PbTiO3/PbGeO3 interface on LaAl0.5Ga0.5O3(001) by an ML model of a dielectric-dependent hybrid + spin-orbit coupling (remark: this method failed a lab check) => valence band discontinuity ΔEv (positive if higher in PbTiO3) 0.4 eV
β-AlGaO3/β-Ga2O3 interface on β-Al1.5In0.5O3(001) by an ML model of a dielectric-dependent hybrid + spin-orbit coupling (remark: this method failed a lab check) => valence band discontinuity ΔEv (positive if higher in β-AlGaO3) -0.1 eV